Estimated by a model fitted to DFT

P63/mmc Co(0001) on P63/mmc BaAgSb(10-12)
functional: ML-estimated r²SCAN+rVV10
remark: this method failed a lab check: work of separation
W$_{sep}$: 1.74 J/m^2

Zn(0001)/TaB$_{2}$(10$\bar{1}$2) interface
functional: ML-estimated r²SCAN+rVV10
W$_{sep}$: 2.75 J/m^2

Hf(0001)/YB$_{6}$(110) interface
functional: ML-estimated r²SCAN+rVV10
W$_{sep}$: 4.44 J/m^2

TiB$_{2}$(10$\bar{1}$2)/Ag$_{3}$AsS$_{3}$(11$\bar{2}$0) interface
functional: ML-estimated r²SCAN+rVV10
remark: this method failed a lab check: work of separation
W$_{sep}$: 2.67 J/m^2

SrTl(100)/BeSe(110) interface
functional: ML-estimated r²SCAN+rVV10
remark: this method failed a lab check: work of separation
W$_{sep}$: 0.79 J/m^2

Y$_{2}$C$_{3}$(100)/Bi$_{2}$OS$_{2}$(001) interface
functional: ML-estimated r²SCAN+rVV10
remark: this method failed a lab check: work of separation
W$_{sep}$: 1.93 J/m^2

LiPb(11$\bar{2}$0)/BaZrO$_{3}$(110) interface
functional: ML-estimated r²SCAN+rVV10
remark: this method failed a lab check: work of separation
W$_{sep}$: 0.96 J/m^2

Nb(110)/Cu$_{2}$ZnSiS$_{4}$(110) interface
functional: ML-estimated r²SCAN+rVV10
remark: this method failed a lab check: work of separation
W$_{sep}$: 1.95 J/m^2